# A fitted model's guesses for known or invented materials (not simulated directly)

ML-r2SCAN with HSE06 band edges run on Ag6Sn3As4S12 (R3), Ag vacancy (remark: further charges may be stable) finished: (0/-) defect level above the top of the valence band = 0.08 eV
ML-r2SCAN+rVV10 with HSE06 band edges run on SiSeS (C2/m), N on S's site (remark: further charges may be stable) finished: (0/-) defect level above the top of the valence band = 1.20 eV
ML-r2SCAN with HSE06 band edges run on BaHf2O5 (C2/m), iron on the hafnium site (Fe_Hf) (remark: further charges may be stable) finished: (0/-) defect level above the top of the valence band = 1.44 eV
ML-DD-RSH-CAM run on Na3NbPo4 (P-43m), polonium-site vacancy (V_Po) (remark: further charges may be stable) finished: (0/-) defect level above the top of the valence band = 2.17 eV
ML-r2SCAN with HSE06 band edges run on As2IrRhTi2 (Pm), tin on the arsenic site (Sn_As) (remark: further charges may be stable) finished: (0/-) defect level above the top of the valence band = 0.00 eV
ML-HSE06 run on MgCl2 (P42/mnm), Cl vacancy (remark: further charges may be stable) finished: (0/-) defect level above the top of the valence band = 5.49 eV
ML-HSE06 run on AlAsCa3O3 (P6_3/mmc), antisite oxygen on the arsenic sublattice (O_As) (remark: further charges may be stable) finished: (0/-) defect level above the top of the valence band = 2.38 eV
ML-DD-RSH-CAM run on Ag2SSnTe2 (Cmc2_1), nitrogen on the tellurium site (N_Te) (remark: further charges may be stable) finished: (0/-) defect level above the top of the valence band = 0.14 eV
ML-HSE06 run on Ca2Ge3O8 (C2/m), S on O's site (remark: further charges may be stable) finished: (0/-) defect level above the top of the valence band = 4.95 eV
ML-r2SCAN with HSE06 band edges run on FO17Pr5Se3Si2 (P-1), copper at an interstitial site (Cu_i) (remark: further charges may be stable; 4f levels left out) finished: (0/-) defect level above the top of the valence band = 3.82 eV
ML-HSE06 run on ordered In0.5Al0.5Sb (P-4m2), arsenic on the indium site (As_In) (remark: further charges may be stable) finished: (0/-) defect level above the top of the valence band = 1.29 eV
ML-r2SCAN with HSE06 band edges run on ZnSnP2 (I-42d), Ge on P's site (remark: further charges may be stable) finished: (0/-) defect level above the top of the valence band = 0.43 eV